Estimated by a model fitted to DFT

[surrogate HSE06] h-BN (P63/mmc), Ag_B-La_B pair (remark: shallow levels aren't counted): position of the -1/-2 level above the VBM = 3.34 eV
[ML-HSE06] α-Al2O3, complex of gallium on the aluminum site and substitutional selenium on the oxygen sublattice: energy lowering upon pairing, Ga_Al(0) + Se_O(0) → Ga_Al–Se_O(0) = 0.27 eV
[ML-predicted HSE06] cubic BAs (F-43m), F on the As site next to a Ga atom occupying a B site (remark: shallow levels aren't counted): ε(+2/+1) above the valence band maximum = 0.26 eV
[surrogate HSE06] HfSiO4 (I41/amd), Mn_Si substitution beside magnesium on the silicon site: fixed-charge binding energy (q = +2) = 0.76 eV
[estimated HSE06] cubic AlAs, Te_As-Ti_Al complex: binding energy (positive if they attract) (Te_As(+1) + Ti_Al(+1) → Te_As–Ti_Al(+2)) = -0.3 eV
[surrogate HSE06] orthorhombic Si2N2O, Cl on N's site next to P on O's site (remark: shallow levels aren't counted): -1/-3 charge-state transition energy above the VBM = 6.22 eV
[surrogate r2SCAN] C54 TiSi2, Au on Si moving with a neighbouring V_Si: migration energy = 1.25 eV
[ML-estimated HSE06] rutile TiO2, C on O's site next to N on O's site (remark: shallow levels aren't counted): CBM-referenced depth of ε(+1/-1) = 0.47 eV